| Formula | Symmetry | System | Theory | Remark | Result |
|---|---|---|---|---|---|
| Ba₂Cu₃O₅ | No. 65 | Ba hopping between interstitial positions, ion charge: 2, path: the easiest | ML-r²SCAN on a learned potential's paths | - | migration energy barrier 1.60 eV |
| SrGe₀.₇₅Ti₀.₂₅O₃/Sr₀.₅Pb₀.₅Hf₀.₇₅Ti₀.₂₅O₃ heterojunction, pseudomorphic on Ba₀.₅Ca₀.₅ZrO₃(001) | - | - | an ML model of a dielectric-dependent hybrid + SOC | this method failed a lab check | band offset CBM(Sr₀.₅Pb₀.₅Hf₀.₇₅Ti₀.₂₅O₃) − CBM(SrGe₀.₇₅Ti₀.₂₅O₃) 0.76 eV |
| Au₂GeP₃ | No. 13 | (010) slab | ML-r2SCAN meta-GGA | - | electron work function 5.06 eV |
| K₂CeO₃ | No. 12 | - | ML-r²SCAN+U | - | estimated band gap Eg 2.87 eV |